Formula; Symmetry; Functional; Estimated band gap [eV]
CeCuSi (cerium copper silicide); I4_1md; ML-HSE06; 0.00
Sr3Ce2ZrAs6 (strontium cerium zirconium arsenide); P6_3/m; ML-HSE06; 0.89